Surrogate-model predictions for real and hypothetical materials (not first-principles results):

Calculations on MgSe2O5 (space group Pbcn) with ML-r²SCAN yield a shear modulus of 38.0 GPa.

With ML-r²SCAN, we obtain for Y5GeSe4 (space group No. 71) an estimated band gap of 0.00 eV.

With ML-r²SCAN+rVV10 with HSE06 band edges, we obtain for Al vacancy in AlSe (space group P63/mmc) (remark: further charges may be stable) a transition level above valence band (0/-1) of 0.33 eV.

With ML-HSE06, we obtain for an O self-interstitial (O_i) in magnesium titanate (space group No. 161) (remark: further charges may be stable) a transition level above valence band (+1/0) of 1.42 eV.

Calculations on crystalline VN on amorphous HfO2 with ML-r²SCAN (remark: a learned potential made the glass) yield a unrelaxed work of separation of 1.80 J/m².

With ML-r²SCAN, we obtain for Ba5Al5Cu (space group No. 187) a shear modulus of 16.0 GPa.

With an ML model of a dielectric-dependent hybrid with spin–orbit coupling, we obtain for La0.5Y0.5Al0.5Ga0.5O3/AgTa0.5Sb0.5O3 (substrate: LuGaO3(001)) (remark: this method failed a lab check) an electron barrier from the first layer into the second of -2.50 eV.

With ML-r²SCAN, we obtain for the (101) surface of Cs2In7Sb (space group P-4m2) a work function of 2.99 eV.